Properties predicted by machine learning for known or invented materials (not first-principles results)

Within ML-r²SCAN, amorphous Zr58Co30Sc12 oxide (remark: a learned potential made the glass) is found to have a low-frequency dielectric constant of 21.2.
Within ML-DD-RSH-CAM, Li on Ca's site in Ca2Al2O5 (Fmmm) (remark: further charges may be stable) is found to have a (0/−) acceptor level above the valence band of 1.79 eV.
Within ML-r2SCAN+rVV10 with HSE06 band edges, B1 LiF(100) with a hexagonal perovskite Ba$_5$Nb$_4$O$_{15}$(0001) overlayer is found to have a valence band offset E$_v$(film) − E$_v$(substrate) of 2.75 eV.
Within ML-HSE06 with spin–orbit coupling, the In$_x$Al$_{1-x}$As (x = 0.0625)/Zn$_{0.6875}$Mg$_{0.3125}$S$_{0.0625}$Se$_{0.9375}$ heterojunction grown on GaAs(001) (remark: this method failed a lab check) is found to have a conduction band offset E$_c$(second layer) − E$_c$(first layer) of -0.12 eV.
the Mg(0001)–fluorite-structured CaF$_2$(111) interface was studied in ML-r2SCAN+rVV10 with HSE06 band edges, where its electron injection barrier equals 2.46 eV.
The (001) surface plane of HfMgCu$_2$Rh (Pnma, orthorhombic) was studied in ML-r²SCAN, where its work function Φ equals 3.98 eV.
Within an ML model of a dielectric-dependent hybrid with spin–orbit coupling, β-Al1.25In0.5Ga0.25O3/β-Al0.75Ga1.25O3 on β-Al0.25Ga1.75O3(010) (remark: this method failed a lab check) is found to have a conduction band offset E$_c$(second layer) − E$_c$(first layer) of 0.42 eV.
A substitutional S impurity at the P site (SP) in NaP (P2$_1$2$_1$2$_1$, orthorhombic) (under the most favorable growth conditions for the defect) was studied in ML-r2SCAN with HSE06 band edges (remark: further charges may be stable), where its defect formation energy with E$_F$ halfway between the VBM and CBM equals 2.00 eV.
amorphous Si76P21Ti3 oxide was studied in ML-r2SCAN+rVV10 (remark: a learned potential made the glass), where its Young's modulus E equals 62 GPa.
The ($\bar{1}$11) surface plane of SnSb$_6$O$_{12}$ (P$\bar{1}$, triclinic) was studied in ML-r²SCAN, where its ionization energy equals 5.80 eV.
the InAs/InP$_{1-x}$Sb$_x$ (x = 0.5) heterojunction grown on GaSb(110) was studied in ML-HSE06 with spin–orbit coupling (remark: this method failed a lab check), where its conduction band offset E$_c$(second layer) − E$_c$(first layer) equals 0.57 eV.
The (11$\bar{2}$0) surface plane of Ta$_2$O$_3$ (R$\bar{3}$c, rhombohedral) was studied in ML-r²SCAN, where its work function Φ equals 4.14 eV.
LiYGe$_2$O$_6$ (C2/m, monoclinic) was studied in ML-r²SCAN, where its G-modulus equals 42.6 GPa.
SrCa$_6$InGe$_{10}$ (C2/m, monoclinic) was studied in ML-r²SCAN, where its predicted bandgap equals 0.00 eV.
Within ML-r2SCAN+rVV10, Ga$_{33}$Ta$_{28}$Se$_7$ (R3, rhombohedral) is found to have a ΔH$_f$ of -0.33 eV/atom.
C30H24As4 (P-1) was studied in ML-r2SCAN+rVV10, where its B$_0$ equals 10.4 GPa.
Within ML-r²SCAN, CoPd$_2$Pt$_5$ (I4/mmm, tetragonal) is found to have a predicted bandgap of 0.00 eV.
Within an ML model of a dielectric-dependent hybrid with spin–orbit coupling, the PbTiO$_3$/LaAlO$_3$ heterojunction grown on KNbO$_3$(001) (remark: this method failed a lab check) is found to have a valence band offset E$_v$(first layer) − E$_v$(second layer) of 1.05 eV.
The (11-20) surface of ZnPuN2 (P3m1) (from the bulk band edges) was studied in ML-HSE, where its ionization energy equals 3.99 eV.
hexagonal Ti$_3$Se$_4$(10$\bar{1}$0) covered by face-centered cubic Ag(100) was studied in ML-r2SCAN+rVV10 (remark: this method failed a lab check), where its work of separation equals 1.27 J/m^2.
Within ML-r2SCAN+rVV10, Ba6Se5 (C2/m) is found to have a B$_0$ of 32.4 GPa.
Within ML-r2SCAN+rVV10 with HSE06 band edges, the V(110)–fluorite-structured BaF$_2$(110) interface is found to have an electron injection barrier of 2.16 eV.
The (111) surface plane of Yb$_3$SnO (Pm$\bar{3}$m, cubic) was studied in ML-r²SCAN, where its work function Φ equals 3.64 eV.
Within ML-r2SCAN+rVV10, Pb$_2$Ti$_4$O$_9$F$_2$ (C2/m, monoclinic) is found to have an effective mass of holes of 2.26 m_e.